Estimated by a model fitted to DFT

When a Ti4O5(100) (I4/m)/CaWO4(101) (I4_1/a) stack is calculated with ML-predicted r2SCAN+rVV10 (remark: this method failed a lab check: work of separation), the work of separation is 1.1 J/m².
We ran ML-predicted r2SCAN+rVV10 on a Hf2Si(001) (I4/mcm)/Sc3InN(100) (Pm-3m) stack and found that its work of separation is 3.28 J/m².
We ran ML-predicted r2SCAN+rVV10 on a V3B2(110) (P4/mbm)/BaCu2S2(001) (Pnma) stack (remark: this method failed a lab check: work of separation) and found that its work of separation is 3.93 J/m².
We ran ML-predicted r2SCAN+rVV10 on a SrTiN2(001) (P4/nmm)/ZrGeTe4(010) (Cmc2_1) stack and found that its work of separation is 0.46 J/m².
When a MoS2(0001) (P6_3/mmc)/CdS(0001)A (P6_3mc) stack is calculated with ML-predicted r2SCAN+rVV10, the work of separation is 0.28 J/m².
We ran ML-predicted r2SCAN+rVV10 on a LuPd(100) (Pm-3m)/Nb3B2(100) (P4/mbm) stack and found that its work of separation is 3.52 J/m².
We ran ML-predicted r2SCAN+rVV10 on a ScB12(111) (Fm-3m)/Al2O3(01-12) (R-3c) stack (remark: this method failed a lab check: work of separation) and found that its work of separation is 1.87 J/m².
When Pm-3m RbAu(100) on Pnma SrZrO3(101) is calculated with ML-predicted r2SCAN+rVV10, the work of separation is 0.78 J/m².